Machine-learning estimates, not calculations

Formula	Functional	Remark	Interfacial work of separation [J/m2]
Pm3̄m PdCu₃(110)/Pm3̄m HoMg(100) interface	ML-estimated r2SCAN+rVV10	-	3.42
I4/m Ti₅Se₄(110)/Fm3̄m Th(100) interface	ML-estimated r2SCAN+rVV10	-	1.73
Fd3̄m LaRu₂(110)/P6₃/mmc LiO(112̄0) interface	ML-estimated r2SCAN+rVV10	this method failed a lab check: work of separation	4.99
Pm3̄m SrTl(111)/Pm3̄m YZn(111) interface	ML-estimated r2SCAN+rVV10	-	1.81
I4₁/amd Sn(110)/Fd3̄m LuRh₂(110) interface	ML-estimated r2SCAN+rVV10	-	3.02
Pm3̄m NbO(100)/Ccce AuSn₄(110) interface	ML-estimated r2SCAN+rVV10	-	2.27
Fd-3m LaRh2(111) on F-43m CdTe(100)	ML-estimated r2SCAN+rVV10	this method failed a lab check: work of separation	1.97
Pm3̄m Ti₃AlC(110)/Fm3̄m Ag(100) interface	ML-estimated r2SCAN+rVV10	-	3.13
Fm3̄m Rh(110)/Pmmn Cu₃Al(021) interface	ML-estimated r2SCAN+rVV10	-	4.03
Cmc2₁ WP₂(010)/R3̄m Ti₈C₅(011̄5) interface	ML-estimated r2SCAN+rVV10	-	2.98
Pnma PdGe(011)/Pnma MoGe₂(100) interface	ML-estimated r2SCAN+rVV10	-	2.48
F4̄3m InP(111)A/Fm3̄m Be₂C(111) interface	ML-estimated r2SCAN+rVV10	-	0.59
Zn(0001) on a B-terminated VB₂(0001) substrate	ML-estimated r2SCAN+rVV10	this method has passed no lab check, and failed one on pairs that react	1.79
P6/mmm YGa2(10-11) on P-4m2 AlInP2(100) [zincblende (110)]	ML-estimated r2SCAN+rVV10	this method failed a lab check: work of separation	1.54
Pnma Cr₃C₂(001)/Fm3̄m Au(111) interface	ML-estimated r2SCAN+rVV10	-	3.05
Cu(111) on a BaWO₄(101) substrate	ML-estimated r2SCAN+rVV10	this method failed a lab check: a work of adhesion's change between two substrates	0.5
Pnnm FeAs₂(001)/F4̄3m ZnS(110) interface	ML-estimated r2SCAN+rVV10	-	1.01
I23 Bi₁₂SiO₂₀(100)/P4₂/nmc HfO₂(001) interface	ML-estimated r2SCAN+rVV10	-	1.46
Pmmn RuB2(001) on P42/mnm MgH2(110)	ML-estimated r2SCAN+rVV10	this method failed a lab check: work of separation	2.3
Fm-3m ThN(100) on Fm-3m Al(100)	ML-estimated r2SCAN+rVV10	-	1.96
Pm3̄m TiIr₃(100)/I4/mmm K₂HgO₂(001) interface	ML-estimated r2SCAN+rVV10	this method failed a lab check: work of separation	0.66
P2₁/m TiS₃(101̄)/P6₃/mmc Na₃Sb(101̄0) interface	ML-estimated r2SCAN+rVV10	-	0.54
P4/mbm Nb₃Si₂(110)/R3̄m PtCoO₂(0001) interface	ML-estimated r2SCAN+rVV10	-	6.88
P6₃/mmc Ho(101̄0)/R3̄ ScCl₃(0001) interface	ML-estimated r2SCAN+rVV10	this method failed a lab check: work of separation	0.6
Fm3̄m TiC(100)/P4/nmm PrOBr(001) interface	ML-estimated r2SCAN+rVV10	this method failed a lab check: work of separation	0.3
Fd3̄m ZrMo₂(110)/Ia3̄ Pr₂O₃(110) interface	ML-estimated r2SCAN+rVV10	this method failed a lab check: work of separation	2.22
C2/m GaTe(201̄)/Fm3̄m KF(100) interface	ML-estimated r2SCAN+rVV10	-	0.17
Cmcm VB(010)/P6̄m2 WC(101̄1) interface	ML-estimated r2SCAN+rVV10	-	5.23
Ca(001) on a GaN(112̄0) substrate	ML-estimated r2SCAN+rVV10	this method failed its lab check	1.98
R-3m Pt2Te3(0001) on Fddd RuGa2(001)	ML-estimated r2SCAN+rVV10	this method failed a lab check: work of separation	1.17
P6/mmm LaZn5(11-21) on I4/m Nb4N5(001)	ML-estimated r2SCAN+rVV10	-	2.15
Pm3̄m BaNbO₃(100)/P6/mmm SrAg₅(101̄0) interface	ML-estimated r2SCAN+rVV10	-	1.18